Neural-network predictions for possibly hypothetical materials (not first-principles results):

Compound  Symmetry  Functional  Interband ε2 at 0.5 eV
Rh3Nb2Ga2  R-3m  ML-r2SCAN  33
trigonal Y3P2S  P-3m1, trigonal  ML-r2SCAN  3.9
rhombohedral VZnAu12BrF  R3m, rhombohedral  ML-r2SCAN  65
tetragonal SrMnAgP  P4/nmm, tetragonal  ML-r2SCAN  35
tetragonal Co9Ni18Pd2Au  I4/mmm, tetragonal  ML-r2SCAN  93
TiNb5Sn2  P-4m2  ML-r2SCAN  94
Ta2NiPt3  Pmm2  ML-r2SCAN  28
BaNiC  P21/c  ML-r2SCAN  33
tetragonal Ti9Zn2Ga  P4/mmm, tetragonal  ML-r2SCAN  76
orthorhombic SrCaAg3Au3  Pmma, orthorhombic  ML-r2SCAN  58
cubic La2Y2Ni3  I213, cubic  ML-r2SCAN  80
Mg2Pd4Au3  C2/m  ML-r2SCAN  55